{"formula": "P63/mmc Be(0001) on R-3m RbLaSe2(10-14)", "xc": "ML-r²SCAN+rVV10 with HSE06 band edges", "remark": "this method failed a lab check", "n-type SBH [eV]": 1.44}
{"formula": "TiSi2(010) (Cmcm)/cubic GeTe(100) stack", "xc": "ML-r²SCAN+rVV10 with HSE06 band edges", "remark": "this method failed a lab check", "n-type SBH [eV]": 0.28}
{"formula": "ZrC(100)/RbGeI3(100) stack, lattice match 3", "xc": "ML-r²SCAN+rVV10 with HSE06 band edges", "remark": "this method failed a lab check", "n-type SBH [eV]": 0.64}
{"formula": "ZrB12(100)/MgTe(10-10) stack", "xc": "ML-r²SCAN+rVV10 with HSE06 band edges", "remark": "this method failed a lab check", "n-type SBH [eV]": 1.81}
{"formula": "ThN(100)/NbFeSb(100) stack", "xc": "ML-r²SCAN+rVV10 with HSE06 band edges", "remark": "this method failed a lab check", "n-type SBH [eV]": 0.41}
{"formula": "Nb(110)/TiS3(001) stack", "xc": "ML-r²SCAN+rVV10 with HSE06 band edges", "remark": "this method failed a lab check", "n-type SBH [eV]": 0.01}
{"formula": "Fm-3m Cu(110) on Cm InGa3N4(010) [wurtzite (11-20)]", "xc": "ML-r²SCAN+rVV10 with HSE06 band edges", "remark": "this method failed a lab check", "n-type SBH [eV]": 0.52}
{"formula": "HfB2(10-11)/Sc2O3(110) stack", "xc": "ML-r²SCAN+rVV10 with HSE06 band edges", "remark": "this method failed a lab check", "n-type SBH [eV]": 1.60}
{"formula": "Fm-3m Cu(111) on Pnma TlAgTe(100)", "xc": "ML-r²SCAN+rVV10 with HSE06 band edges", "remark": "this method failed a lab check", "n-type SBH [eV]": 0.26}
{"formula": "Fddd TiGe2(010) on Pnma CaTiO3(010), fit 4", "xc": "ML-r²SCAN+rVV10 with HSE06 band edges", "remark": "this method failed a lab check", "n-type SBH [eV]": 0.41}
{"formula": "CoGe2(201)/Bi2O2Te(101) stack", "xc": "ML-r²SCAN+rVV10 with HSE06 band edges", "remark": "this method failed a lab check", "n-type SBH [eV]": -0.40}
{"formula": "CuS2(100)/ScAlCO(10-11) stack", "xc": "ML-r²SCAN+rVV10 with HSE06 band edges", "remark": "this method failed a lab check", "n-type SBH [eV]": 1.09}
{"formula": "Fe(110)/cubic CdSe(100) stack", "xc": "ML-r²SCAN+rVV10 with HSE06 band edges", "remark": "this method failed a lab check", "n-type SBH [eV]": 0.35}
{"formula": "Ti(10-11)/BeO(10-10) stack", "xc": "ML-r²SCAN+rVV10 with HSE06 band edges", "remark": "this method failed a lab check", "n-type SBH [eV]": 4.43}
{"formula": "Ta(110)/Hg2GeSe4(001) stack", "xc": "ML-r²SCAN+rVV10 with HSE06 band edges", "remark": "this method failed a lab check", "n-type SBH [eV]": 0.24}
{"formula": "P-3m1 Ti2O(0001) on P-3m1 Ge2Sb2Te5(0001)", "xc": "ML-r²SCAN+rVV10 with HSE06 band edges", "remark": "this method failed a lab check", "n-type SBH [eV]": -0.11}
{"formula": "ScNi2(110)/AgScO2(0001) stack", "xc": "ML-r²SCAN+rVV10 with HSE06 band edges", "remark": "this method failed a lab check", "n-type SBH [eV]": 0.73}
{"formula": "Sn(100)/YSF(0001) stack", "xc": "ML-r²SCAN+rVV10 with HSE06 band edges", "remark": "this method failed a lab check", "n-type SBH [eV]": 0.93}
{"formula": "PtAl(100)/BaTi2O5(10-1) stack", "xc": "ML-r²SCAN+rVV10 with HSE06 band edges", "remark": "this method failed a lab check", "n-type SBH [eV]": 0.37}
{"formula": "Nb2B3(010)/ZrGeTe4(010) stack", "xc": "ML-r²SCAN+rVV10 with HSE06 band edges", "remark": "this method failed a lab check", "n-type SBH [eV]": 0.25}
{"formula": "P63/mmc Dy(10-10) on Fd-3m La2Zr2O7(110)", "xc": "ML-r²SCAN+rVV10 with HSE06 band edges", "remark": "this method failed a lab check; 4f levels left out", "n-type SBH [eV]": 1.14}
{"formula": "P63/mmc CuS(0001) on F-43m AlAs(110)", "xc": "ML-r²SCAN+rVV10 with HSE06 band edges", "remark": "this method failed a lab check", "n-type SBH [eV]": 0.95}
{"formula": "CuAu(001)/Cu2ZnGeSe4(001) stack", "xc": "ML-r²SCAN+rVV10 with HSE06 band edges", "remark": "this method failed a lab check", "n-type SBH [eV]": 0.15}
{"formula": "R-3m Ti5Al2C3(0001) on Pnma SrCO3(001)", "xc": "ML-r²SCAN+rVV10 with HSE06 band edges", "remark": "this method failed a lab check", "n-type SBH [eV]": 0.74}
{"formula": "K(111)/CdZnTe2(100) [zincblende (110)] stack", "xc": "ML-r²SCAN+rVV10 with HSE06 band edges", "remark": "this method failed a lab check", "n-type SBH [eV]": 0.30}
{"formula": "P63/mmc Nb2AlC(0001) on Pm-3m KZnF3(100)", "xc": "ML-r²SCAN+rVV10 with HSE06 band edges", "remark": "this method failed a lab check", "n-type SBH [eV]": 1.67}
{"formula": "Re(0001)/trigonal Si3N4(10-10) stack", "xc": "ML-r²SCAN+rVV10 with HSE06 band edges", "remark": "this method failed a lab check", "n-type SBH [eV]": 3.97}
{"formula": "Hf3Ge(110)/hexagonal MoS2(0001) stack", "xc": "ML-r²SCAN+rVV10 with HSE06 band edges", "remark": "this method failed a lab check", "n-type SBH [eV]": 0.62}
{"formula": "TiSb2(110)/In4Se3(010) stack", "xc": "ML-r²SCAN+rVV10 with HSE06 band edges", "remark": "this method failed a lab check", "n-type SBH [eV]": 0.23}
{"formula": "Pt(100)/Sr3P2O8(0001) stack", "xc": "ML-r²SCAN+rVV10 with HSE06 band edges", "remark": "this method failed a lab check", "n-type SBH [eV]": 5.02}
{"formula": "P4/mmm FePt(001) on Pbca ZnSb(100)", "xc": "ML-r²SCAN+rVV10 with HSE06 band edges", "remark": "this method failed a lab check", "n-type SBH [eV]": 0.57}
{"formula": "CoSi(100)/Te(10-10) stack", "xc": "ML-r²SCAN+rVV10 with HSE06 band edges", "remark": "this method failed a lab check", "n-type SBH [eV]": 0.33}